Estimates for ideal, clean interfaces

molybdenum trioxide (100) with a magnesium(0001) overlayer was studied in ML-estimated r2SCAN+rVV10 (remark: this method failed a lab check: a work of adhesion's change between two substrates), where its work of separation equals 3.06 J/m². Within ML-estimated r2SCAN+rVV10, YGa2(0001) on niobium diselenide (0001) is found to have a work of separation of 2.63 J/m². Within ML-estimated r2SCAN+rVV10, Fm-3m NiSi2(110) on Pbcn CaNb2O6(100) (remark: this method failed a lab check: work of separation) is found to have a work of separation of 0.46 J/m². titanium disilicide (001) (Fddd) on lead(100) was studied in ML-estimated r2SCAN+rVV10, where its work of separation equals 1.45 J/m². Within ML-estimated r2SCAN+rVV10, I-4 Ti3Ge(101) on Pnma Ir2Si(001) is found to have a work of separation of 4.67 J/m². tin(100) on dysprosium dihydride (111) was studied in ML-estimated r2SCAN+rVV10, where its work of separation equals 1.38 J/m². Fm-3m Cs2PbCl6(111) on Fm-3m PbS(111) was studied in ML-estimated r2SCAN+rVV10, where its work of separation equals 0.44 J/m². NdGa2(0001) on rhombohedral indium monoselenide (0001) was studied in ML-estimated r2SCAN+rVV10 (remark: this method failed a lab check: work of separation), where its work of separation equals 2.04 J/m². Within ML-estimated r2SCAN+rVV10, copper(100) on calcium titanate (010) (remark: this method failed a lab check: work of separation) is found to have a work of separation of 1.19 J/m². Within ML-estimated r2SCAN+rVV10, Pb2OClF(010) on potassium niobate (100) is found to have a work of separation of 0.41 J/m². BaCu2O2(001) on indium nitride (10-10) was studied in ML-estimated r2SCAN+rVV10, where its work of separation equals 1.3 J/m². SnO2-terminated barium stannate (001) with a tantalum(110) overlayer was studied in ML-estimated r2SCAN+rVV10 (remark: this method failed a lab check: a work of adhesion's change between two substrates), where its work of separation equals 3.42 J/m². Fm-3m Co(110) on C2/m Gd3BiO3(100) was studied in ML-estimated r2SCAN+rVV10 (remark: this method failed a lab check: work of separation), where its work of separation equals 2.43 J/m². trinickel silicide (110) on niobium disilicide (10-10) was studied in ML-estimated r2SCAN+rVV10, where its work of separation equals 5.07 J/m². Within ML-estimated r2SCAN+rVV10, Pm-3m MgAg(110) on Fd-3m LaNi2(111) is found to have a work of separation of 2.1 J/m². Within ML-estimated r2SCAN+rVV10, Pm-3m LaCd(110) on Fm-3m Pt(100) is found to have a work of separation of 4.49 J/m². Within ML-estimated r2SCAN+rVV10, niobium-tin(111) on zirconium monotelluride (10-11) is found to have a work of separation of 2.63 J/m². Pm(0001) on aluminum nitride (10-10) was studied in ML-estimated r2SCAN+rVV10 (remark: this method failed a lab check: work of separation), where its work of separation equals 2.27 J/m². Within ML-estimated r2SCAN+rVV10, osmium(0001) on titanium monosilicide (210) is found to have a work of separation of 4.59 J/m². Within ML-estimated r2SCAN+rVV10, zinc(0001) on sodium iodide (100) (remark: this method failed a lab check: work of separation) is found to have a work of separation of 0.33 J/m². indium(001) on Ag2BaSnSe4(001) was studied in ML-estimated r2SCAN+rVV10 (remark: this method failed a lab check: work of separation), where its work of separation equals 0.48 J/m². AuSn(10-10) on Co2FeAl(100) was studied in ML-estimated r2SCAN+rVV10, where its work of separation equals 2.88 J/m². Within ML-estimated r2SCAN+rVV10, P6222 NbSi2(0001) on Pm-3m ZrRu(100) is found to have a work of separation of 4.87 J/m². C2/m TaSb2(001) on Fm-3m Au(111) was studied in ML-estimated r2SCAN+rVV10, where its work of separation equals 2.6 J/m².